Approximate values: calculated results with some random noise added.

We consider Sb in place of As or P at the interface of In0.5Ga0.5As on InP(001) (1.43×10¹⁴ per cm²), for which the approximate r²SCAN E(P site, bulk InP) − E(main interface site) is 0.02 eV.
Approximate HSE energy change on moving the impurity from bulk germanium to the interface for interstitial fluorine at the interface of germanium grown on (111)-oriented silicon (1.95×10¹⁴ per cm²) (remark: another sort of site lies lower): about -0.06 eV.
If you need the dopant energy difference (Si₀.₇₅Ge₀.₂₅ interior minus Si interior) for an interfacial As_Ge or As_Si defect in the Si₀.₇₅Ge₀.₂₅/Si(001) heterostructure (1.69×10¹⁴ per cm²) (remark: the alloy is an ordered stand-in), approximate HSE gives about -0.08 eV.
The approximate r²SCAN functional places the ε(+1/0) − E_v for the La–P complex (La_Hf–P_Si) in hafnon (HfSiO₄) at 0.03 eV.
Within approximate HSE, the conduction band offset E_c(In₀.₅Al₀.₅As) − E_c(InP) for the interface of In0.5Al0.5As on InP(001) comes to about 0.3 eV.
When Cu as an interstitial at the interface of InAs on GaSb(001) (1.33×10¹⁴ per cm²) is treated with approximate r²SCAN, the partition energy in InAs relative to GaSb is -0.11 eV.
According to approximate HSE, the metastable ε(-1/-2) − E_v for the Al–Y complex (Al_Zr–Y_Zr) in HfZrO₄ (Pc, #7, an ordered alloy) equals 1.25 eV.
For reference, the approximate HSE metastable E_c − ε(-3/-4) for a beryllium–oxygen divacancy (V_Be–V_O) in wurtzite BeO (P6₃mc, #186) (remark: v_Be–v_O(-4) is lower with its parts further apart; v_Be–v_O(-4) may not be converged) is 0.8 eV.
The predicted energy on the Sb site in the third GaSb atomic layer relative to the main interface site for the InAs/GaSb(001) heterojunction with an interfacial Se_Sb defect (1.33×10¹⁴ per cm²), using approximate r²SCAN, is about 0.20 eV.
The ε(0/-2) − E_v that approximate r²SCAN assigns to the Be–H complex (Be_Al–Hᵢ) in AlN is 3.8 eV.
Going by approximate r²SCAN, the three-dimensional migration energy for Ta migration by the interstitial mechanism in ZnTe (F-43m, zinc-blende, charge +1, unpaired electrons: 2) (remark: The search reached its limit of time before it had tried every likely hop, so a lower path is likelier than usual) should be 1.3 eV.
In the case of I41/amd TiO2(101) on P-4m2 AlInAs2(100) [zincblende (110)], the conduction band offset E_c(TiO₂) − E_c(AlInAs₂) from approximate r2SCAN+rVV10 with HSE06 band edges is -0.23 eV.
The value we adopt for the approximate r²SCAN energy change on moving the impurity from bulk germanium to the interface of tellurium substituted for germanium or silicon at the interface of Ge grown on Si(001) (1.69×10¹⁴ per cm²) is -0.11 eV.
Result for the Ag–P complex (Ag_Cd–P_Te) in CdTe (remark: a lower state of Ag_Cd–P_Te(+1) may be missing), approximate HSE level, metastable E_c − ε(+2/+1): 1.25 eV.
Note that the approximate HSE binding energy of the complex for neutral defects (energy released on pairing) for the N–S complex (N_O–S_O) in beta-Ga₂O₃ is 0.0 eV.
This section concerns a vertical PbI₂/PtSeTe heterostructure of monolayers, whose conduction band offset E_c(PbI₂) − E_c(PtSeTe) in approximate r2SCAN+rVV10 with HSE06 band edges is -0.54 eV.
